All results below come from a machine-learned surrogate that estimates what the named method would give; none is a calculation or measurement. Some random noise has been added.

What does ML-HSE06 give for the neutral complex binding energy of the first-neighbour pair formed by an extra hydrogen atom on the monolayer and a single oxygen atom replacing S in tungsten disulfide monolayer? about 1.14 eV.
Note that the ML-r2SCAN bulk-to-interface transfer energy (dopant energy at the best interface site minus that in the semiconductor) for selenium on a host lattice site at the boundary between silicon(001) and a film of alumina (remark: an idealized interface; a learned potential made the glass) is about -2.6 eV.
The ML-HSE06 result for the interstitial detachment energy (cost of moving the added interstitial far from the cluster, all species neutral) of a vacancy with one S on neighbouring lattice sites in diamond-cubic Ge after capturing one copper atom in an interstitial position is about 3.4 eV.
Checked the ML-HSE06 interstitial-to-cluster binding energy for the vacancy-dopant cluster Sn3V in diamond cubic silicon (Fd3̄m) after capturing a single zinc interstitial (remark: all defects neutral) and got 2.5 eV.
ML-HSE06 predicts the E_bind (positive if bound) for neutral defects for Na_i–Ti_i in Ge to be 0.8 eV.
Q: What is the ML-HSE06 trapping energy (energy released when the neutral cluster binds one more neutral interstitial) for one tungsten atom in an interstitial position trapped by a vacancy with one Bi on neighbouring lattice sites in diamond cubic Si (Fd-3m, #227)? A: 2.9 eV.
